Surrogate-model predictions

1. MAX-phase Ti<sub>2</sub>GaN (0001)/orthorhombic ScGe (111) interface: ML-predicted r2SCAN+rVV10 work of separation per unit area 3.34 J/m^2
2. fcc Cu (111)/α-BiTaO<sub>4</sub> (110) interface: ML-predicted r2SCAN+rVV10 (remark: this method failed a lab check: work of separation) work of separation per unit area 1.21 J/m^2
3. R-3m SrCN2(01-12) on Pm-3m Ca3PN(110): ML-predicted r2SCAN+rVV10 work of separation per unit area 0.81 J/m^2
4. monoclinic TaSe<sub>3</sub> (10-2)/tetragonal TaAs (001) interface: ML-predicted r2SCAN+rVV10 work of separation per unit area 2.44 J/m^2
5. cubic YIr<sub>2</sub> (110)/orthorhombic Si<sub>2</sub>N<sub>2</sub>O (110) interface: ML-predicted r2SCAN+rVV10 (remark: this method failed a lab check: work of separation) work of separation per unit area 2.44 J/m^2
6. cubic ZrC (100)/tetragonal BiOF (001) interface: ML-predicted r2SCAN+rVV10 (remark: this method failed a lab check: work of separation) work of separation per unit area 0.89 J/m^2
7. rhombohedral LiPb (10-11)/fcc Au (100) interface: ML-predicted r2SCAN+rVV10 work of separation per unit area 2.04 J/m^2
8. cubic BaZrO<sub>3</sub> (100)/defect chalcopyrite ZnIn<sub>2</sub>Se<sub>4</sub> (100) interface: ML-predicted r2SCAN+rVV10 work of separation per unit area 0.31 J/m^2